Surrogate-model predictions

a film of orthorhombic NiSi(011) on hexagonal MoC(11-20) was studied in ML-predicted r2SCAN+rVV10, where its work of separation equals 4.2 J/m².
Within ML-predicted r2SCAN+rVV10, a film of C49 ZrSi2(021) on tetragonal Ti2N(110) is found to have a work of separation of 3.7 J/m².
a film of orthorhombic MoP2(010) on face-centered cubic Pb(111) was studied in ML-predicted r2SCAN+rVV10, where its work of separation equals 1.1 J/m².
Within ML-predicted r2SCAN+rVV10, P63mc BeO(10-10) on Cmcm BaPdS2(010) is found to have a work of separation of 0.5 J/m².
Within ML-predicted r2SCAN+rVV10, a film of tetragonal Zr2Si(001) on tetragonal InBi(001) is found to have a work of separation of 2.4 J/m².
I4/mmm NbPd3(001) on Cmcm Hf3AlN(001) was studied in ML-predicted r2SCAN+rVV10, where its work of separation equals 4.3 J/m².
Within ML-predicted r2SCAN+rVV10, a film of tetragonal Y2BiO2(103) on A15 Nb3Au(100) is found to have a work of separation of 2.1 J/m².
a film of cubic NbC(100) on tetragonal SrHBr(001) was studied in ML-predicted r2SCAN+rVV10 (remark: this method failed a lab check: work of separation), where its work of separation equals 0.4 J/m².
Within ML-predicted r2SCAN+rVV10, Pnma Ni2Si(001) on Fm-3m NiSi2(111) is found to have a work of separation of 2.9 J/m².
Within ML-predicted r2SCAN+rVV10, a film of MgCu2-type NdPt2(110) on full-Heusler Co2FeGa(100) is found to have a work of separation of 3.5 J/m².
Within ML-predicted r2SCAN+rVV10, a film of β-Ta2N(10-10) on cubic Ba3SnO(110) is found to have a work of separation of 1.6 J/m².
a film of cubic Laves phase NdMg2(111) on chalcopyrite CuAlTe2(103) was studied in ML-predicted r2SCAN+rVV10 (remark: this method failed a lab check: work of separation), where its work of separation equals 1.8 J/m².
the Re(0001)–rhombohedral oxyfluoride-structured YOF(0001) interface was studied in ML-predicted r2SCAN+rVV10 (remark: this method failed a lab check: a work of adhesion's change between two substrates), where its work of separation equals 0.5 J/m².
Fd-3m Ge(100) on R-3m NaScO2(10-14) was studied in ML-predicted r2SCAN+rVV10, where its work of separation equals 0.6 J/m².
Within ML-predicted r2SCAN+rVV10, a film of antifluorite K2S(110) on monoclinic SrBi2O4(100) is found to have a work of separation of 0.3 J/m².
the Pb(111)–CuAl2-structured Ta2B(101) interface was studied in ML-predicted r2SCAN+rVV10 (remark: this method has passed no lab check, and failed one on pairs that react), where its work of separation equals 2.4 J/m².
I4/mcm Ta2B(001) on P63/mmc WSe2(0001) was studied in ML-predicted r2SCAN+rVV10 (remark: this method failed a lab check: work of separation), where its work of separation equals 1.2 J/m².
Within ML-predicted r2SCAN+rVV10, a film of tetragonal TaAs(001) on cubic YMg(100) is found to have a work of separation of 3.3 J/m².
Fm-3m InTe(100) on P6/mmm LaGa2(10-12) was studied in ML-predicted r2SCAN+rVV10, where its work of separation equals 1.6 J/m².
a film of orthorhombic AgCuS(110) on cubic NaCl(100) was studied in ML-predicted r2SCAN+rVV10, where its work of separation equals 0.4 J/m².
P63/mmc Be(0001) on C2/m CoGe(001) was studied in ML-predicted r2SCAN+rVV10, where its work of separation equals 3.2 J/m².
Within ML-predicted r2SCAN+rVV10, a film of pyrochlore Bi2Ru2O7(100) on rhombohedral BaGeF6(10-10) (remark: this method failed a lab check: work of separation) is found to have a work of separation of 0.5 J/m².
Pm-3m NdCd(110) on P6/mmm BaAg5(11-21) was studied in ML-predicted r2SCAN+rVV10, where its work of separation equals 1.7 J/m².
P63/mmc Hf3Al3C5(0001) on P6/mmm LaCu2(0001) was studied in ML-predicted r2SCAN+rVV10, where its work of separation equals 3.1 J/m².
Within ML-predicted r2SCAN+rVV10, a film of Cu3Au-type NbIr3(111) on hexagonal SrAg5(0001) is found to have a work of separation of 3.2 J/m².
Within ML-predicted r2SCAN+rVV10, a film of tetragonal Cr5B3(112) on tetragonal CuMnAs(100) is found to have a work of separation of 4.1 J/m².
Within ML-predicted r2SCAN+rVV10, a film of L12 ThRh3(110) on rhombohedral AlF3(10-14) (remark: this method failed a lab check: work of separation) is found to have a work of separation of 1.2 J/m².
a film of orthorhombic RuB2(100) on cubic PbS(111) was studied in ML-predicted r2SCAN+rVV10 (remark: this method failed a lab check: work of separation), where its work of separation equals 1.1 J/m².
Within ML-predicted r2SCAN+rVV10, a film of tetragonal TeO2(110) on γ-Sr2GeSe4(100) is found to have a work of separation of 1.1 J/m².
Within ML-predicted r2SCAN+rVV10, a film of hexagonal NbSe2(0001) on trigonal Ti3O(0001) is found to have a work of separation of 3.1 J/m².
Within ML-predicted r2SCAN+rVV10, a film of hexagonal MoC(10-10) on cubic BAs(110) (remark: this method failed a lab check: work of separation) is found to have a work of separation of 2.7 J/m².
a film of tetragonal NbPd3(101) on hexagonal LaCu2(10-11) was studied in ML-predicted r2SCAN+rVV10, where its work of separation equals 3.1 J/m².